ML-r²SCAN+SOC gives monoclinic Se10H20ClNO3 (space group #9) a valence-band spin splitting of 9.0 meV.
ML-r²SCAN+SOC predicts that rhombohedral GaRhF6 (gallium rhodium fluoride) (space group #148) has a valence-band spin splitting of 0.0 meV.
ML-r²SCAN+SOC gives Na5Dy6U2O17 (space group P-4m2) a valence-band spin splitting of 0.2 meV.
ML-r²SCAN+SOC gives tetragonal Tl2CaMnCl6 (thallium calcium manganese chloride) (space group #99) a valence-band spin splitting of 0.0 meV.
ML-r²SCAN+SOC predicts that triclinic C10H18YO5 (space group #2) has a valence-band spin splitting of 0.0 meV.
ML-r²SCAN+SOC gives Mg4TcN5 (space group I4) a valence-band spin splitting of 3.8 meV.
ML-r²SCAN+SOC predicts that InAl2P3 (space group Cc) has a valence-band spin splitting of 0.1 meV.
ML-r²SCAN+SOC gives monoclinic Li5Zn5As2P3O20 (space group #4) a valence-band spin splitting of 0.0 meV.
ML-r²SCAN+SOC predicts that Na2ZrSe2Te (space group C2/m) has a valence-band spin splitting of 0.0 meV.
ML-r²SCAN+SOC gives K2La2O(BO3)2 (space group P21/c) a valence-band spin splitting of 0.0 meV.
ML-r²SCAN+SOC predicts that cubic Cs7Hg7PF26 (space group #221) has a valence-band spin splitting of 0.0 meV.
ML-r²SCAN+SOC predicts that monoclinic Cu2ZnPS4 (space group #7) has a valence-band spin splitting of 0.1 meV.